triclinic YCaSiH [P-1, triclinic], evaluated at temperature T = 300 K
functional: ML-r²SCAN
lattice thermal conductivity κl in the c direction: 5 W m-1 K-1

monoclinic CaTeP4O12 [C2/c, monoclinic], evaluated at temperature T = 300 K
functional: ML-r²SCAN+U
lattice thermal conductivity κl in the c direction: 1.5 W m-1 K-1

hexagonal AcPO4 [P63, hexagonal], evaluated at temperature T = 300 K
functional: ML-r²SCAN
lattice thermal conductivity κl in the c direction: 4 W m-1 K-1

monoclinic GaLiSeS [Cc, monoclinic], evaluated at temperature T = 300 K
functional: ML-r²SCAN
lattice thermal conductivity κl in the c direction: 11 W m-1 K-1

TlHoW2O8 [C2/c], at 300 K
functional: ML-r²SCAN
lattice thermal conductivity κl in the c direction: 2.2 W m-1 K-1

orthorhombic ZnBa2As2 [Cmc21, orthorhombic], evaluated at temperature T = 300 K
functional: ML-r²SCAN+rVV10
lattice thermal conductivity κl in the c direction: 1.1 W m-1 K-1

trigonal FeCaNaF6 [P321, trigonal], evaluated at temperature T = 300 K
functional: ML-r²SCAN+U
lattice thermal conductivity κl in the c direction: 1.5 W m-1 K-1

monoclinic AlSc2InO6 [C2/c, monoclinic], evaluated at temperature T = 300 K
functional: ML-r²SCAN
lattice thermal conductivity κl in the c direction: 8 W m-1 K-1

monoclinic W2CoGaVLiO11 [P21, monoclinic], evaluated at temperature T = 300 K
functional: ML-r²SCAN+U
lattice thermal conductivity κl in the c direction: 4 W m-1 K-1

triclinic Sc3ICl2O12 [P-1, triclinic], evaluated at temperature T = 300 K
functional: ML-r²SCAN
lattice thermal conductivity κl in the c direction: 1.8 W m-1 K-1

orthorhombic NbRhO4 [Cmcm, orthorhombic], evaluated at temperature T = 300 K
functional: ML-r²SCAN
lattice thermal conductivity κl in the c direction: 25 W m-1 K-1

tetragonal VScPtO6 [P42nm, tetragonal], evaluated at temperature T = 300 K
functional: ML-r²SCAN
lattice thermal conductivity κl in the c direction: 7 W m-1 K-1

YZn3Fe2Cu3O14 [P1], at 300 K
functional: ML-r²SCAN+U
lattice thermal conductivity κl in the c direction: 2.9 W m-1 K-1

Ba(VCl6)Cl [P-1], at 300 K
functional: ML-r²SCAN
lattice thermal conductivity κl in the c direction: 0.5 W m-1 K-1

monoclinic C16H11NOS [Cc, monoclinic], evaluated at temperature T = 300 K
functional: ML-r²SCAN
lattice thermal conductivity κl in the c direction: 1.5 W m-1 K-1

orthorhombic CdBa2As2 [Cmc21, orthorhombic], evaluated at temperature T = 300 K
functional: ML-r²SCAN+rVV10
lattice thermal conductivity κl in the c direction: 1.5 W m-1 K-1